{"compound": "Sr2V2O7 (distrontium divanadate)", "space_group": "#12", "system": "Mo atom occupying a vanadium lattice site (Mo_V)", "method": "ML-HSE06 hybrid DFT", "remark": "further charges may be stable", "ε(+1/0) − Ev [eV]": 3.81}
{"compound": "MoO3 (molybdic anhydride)", "space_group": "#40", "system": "vacancy on the O sublattice (VO)", "method": "ML-HSE06 hybrid DFT", "remark": "further charges may be stable", "ε(+1/0) − Ev [eV]": 2.97}
{"compound": "BiMgNa", "space_group": "#61", "system": "native Na interstitial (Na_i)", "method": "ML-r²SCAN+rVV10 with HSE06 band edges", "remark": "further charges may be stable", "ε(+1/0) − Ev [eV]": 0.66}
{"compound": "Ba2LaO6Ta", "space_group": "#14", "system": "K atom occupying a Ba lattice site (KBa)", "method": "ML-r²SCAN with HSE06 band edges", "remark": "further charges may be stable", "ε(+1/0) − Ev [eV]": 0.90}
{"compound": "Ca5SeS4", "space_group": "C2/m", "system": "Br on S's site", "method": "ML-HSE06 hybrid DFT", "remark": "further charges may be stable", "ε(+1/0) − Ev [eV]": 3.21}
{"compound": "B2Ba2CaO6", "space_group": "#12", "system": "C atom occupying an O lattice site (CO)", "method": "ML-DD-RSH-CAM", "remark": "further charges may be stable", "ε(+1/0) − Ev [eV]": 3.68}
{"compound": "LiSi2N3", "space_group": "Cmc21", "system": "Si on Li's site", "method": "ML-r²SCAN with HSE06 band edges", "remark": "further charges may be stable", "ε(+1/0) − Ev [eV]": 3.88}
{"compound": "As2Zn3", "space_group": "#14", "system": "As antisite on the Zn site (AsZn)", "method": "ML-r²SCAN+rVV10 with HSE06 band edges", "remark": "further charges may be stable", "ε(+1/0) − Ev [eV]": 0.56}